Predictions of a model fitted to DFT for possibly hypothetical materials.

[ML-r2SCAN] SrLiMgSn2 in P4/nmm, tetragonal: Poisson's ratio = 0.223